To the reader: each result here is what a machine-learned model estimates the named functional would give, not a calculation or measurement. Some random noise has been added.

As for P on a host lattice site at the interface that silicon(001) forms with V3Ge (relaxed from COD 1538974) (remark: an idealized interface), the segregation energy (final minus initial energy as the dopant leaves the semiconductor interior for the best interface site) with surrogate r2SCAN comes out at about -1.6 eV.
Applied to one Sb atom in place of a host Si atom in the interfacial region of amorphous La0.8Si0.2O1.6/silicon(001) (remark: an idealized interface; a learned potential made the glass), surrogate r2SCAN gives the interfacial segregation energy as about -0.08 eV.
The surrogate r2SCAN value of the energy of segregation (dopant at the optimal interface site minus dopant in the semiconductor) for an interface between scandium monogermanide and silicon(110) containing an interstitial Ti atom (remark: an idealized interface) is -2.0 eV.
System: Mg occupying one Si site at the interface of silicon(111) with an overlayer of Hf5Si3 (Mn5Si3 type) (remark: an idealized interface); functional: surrogate r2SCAN; best-site segregation energy: -2.2 eV.
What does surrogate r2SCAN give for the segregation energy (final minus initial energy as the dopant leaves the semiconductor interior for the best interface site) of a single Zn atom replacing Si at the junction of ytterbium and SiGe(110) (remark: an idealized interface)? about -1.97 eV.
The surrogate r2SCAN prediction for the segregation energy (minimum dopant energy over interface sites minus its energy within the semiconductor) of an interstitial Al atom at the buried interface of amorphous La0.8Si0.2O1.6-covered silicon(001) (remark: an idealized interface; a learned potential made the glass) is -0.5 eV.
